Ca$_{6}$MgSi$_{15}$P$_{14}$ (space group P1, No. 1); ML-GW (G0W0@r2SCAN); predicted band gap E$_{g}$ 1.3 eV
K$_{2}$Na$_{2}$ZnP$_{2}$ (space group R$\bar{3}$m, No. 166); ML-DFT-HSE06; predicted band gap E$_{g}$ 1.6 eV
Zn7PtSi2O8 (space group Pmmn); ML-DFT-HSE06; predicted band gap E$_{g}$ 1.9 eV
Zn$_{3}$CoTe$_{3}$Se (space group I$\bar{4}$2m, No. 121); ML-DFT-HSE06; predicted band gap E$_{g}$ 2.2 eV
Pb$_{5}$MgTi$_{2}$Sb$_{2}$O$_{15}$ (space group Cm, No. 8); ML-DFT-HSE06; predicted band gap E$_{g}$ 3.3 eV
ZnHf4Se8 (space group I4/mmm); ML-DFT-HSE06; predicted band gap E$_{g}$ 0.0 eV
GaSbO$_{3}$ (space group R$\bar{3}$, No. 148); an ML model of an optimally tuned hybrid with spin-orbit coupling; predicted band gap E$_{g}$ 5.0 eV
Th2H2TeS2 (space group R-3m); ML-DFT-HSE06; predicted band gap E$_{g}$ 3.1 eV